{"compound": "cesium indium sulfide (Cs3InS3)", "space_group": "P21/c, no. 14", "method": "ML-r2SCAN+rVV10", "average electron effective mass [m₀]": 0.4}
{"compound": "Mn24Si7B4Pt (001) surface", "space_group": "P4/mmm, no. 123", "method": "ML-r²SCAN", "electron work function [eV]": 4.2}
{"compound": "silver bismuth selenide (Ag3BiSe4)", "space_group": "I-42m, no. 121", "system": "(211) surface plane", "method": "ML-r2SCAN+rVV10", "surface formation energy [J/m2]": 0.4}
{"compound": "amorphous Zn48Ag30Zr14Si8 oxide", "method": "ML-r2SCAN+rVV10", "remark": "a learned potential made the glass", "modulus of elasticity in tension [GPa]": 80}
{"compound": "CsK2PdO2", "space_group": "Pnnm", "method": "ML-HSE", "estimated bandgap [eV]": 1.8}
{"compound": "Pd6AlSn", "space_group": "Pmm2", "method": "ML-r²SCAN", "ρ(300 K) [uOhm cm]": 12}
{"compound": "SiGe3/a-Y0.6Al0.4O1.5 interface", "method": "ML-r2SCAN with hybrid band edges", "remark": "a learned potential made the glass; this method failed a lab check", "ΔEc (barrier for electrons) [eV]": 2.5}
{"compound": "La0.5Bi0.5ScO3/YScO3 heterostructure (substrate: K0.5Ag0.5TaO3(001))", "method": "an ML model of a dielectric-dependent hybrid+SOC", "remark": "this method failed a lab check", "CBO (second layer − the first layer) [eV]": 2.1}
{"compound": "mercury barium telluride (Hg3BaTe4)", "space_group": "Pmn21, no. 31", "method": "ML-GW (G0W0@HSE06)", "estimated bandgap [eV]": 1.0}
{"compound": "CaAs2S6", "space_group": "Pnma", "system": "Ca and As on each other's sites, charge: 0", "method": "ML-r²SCAN", "close anti-site pair energy [eV]": 1.3}
{"compound": "Ba4SiI3", "space_group": "P2/c, no. 13", "system": "neutral Vac_I, I-rich limit", "method": "ML-r2SCAN+rVV10", "energy of formation [eV]": 3.6}
{"compound": "Hf(0001) deposited on TiO2-terminated BaTiO3(001)", "method": "ML-r2SCAN+rVV10 with HSE06 band edges", "n-SBH [eV]": -0.1}
{"compound": "La-Sn compound La7Sn3", "space_group": "C2/m, no. 12", "method": "ML-r²SCAN", "bulk modulus [GPa]": 42}
{"compound": "Sr-In compound Sr2In", "space_group": "Pnma, no. 62", "method": "ML-r2SCAN+rVV10", "formation energy [eV/atom]": -0.4}
{"compound": "zirconium tantalum nitride (ZrTa2N2)", "space_group": "P63/mmc, no. 194", "method": "ML-r2SCAN, quasi-harmonic to first order", "direction-averaged linear expansion coefficient αL(300 K) computed with the r2SCAN functional [ppm/K]": 6}
{"compound": "strontium calcium oxide (SrCa4O5)", "space_group": "C2/m, no. 12", "system": "Te_Sr", "method": "ML-r2SCAN with HSE06 band edges", "remark": "further charges may be stable", "E(0/−) - E_VBM [eV]": 4.2}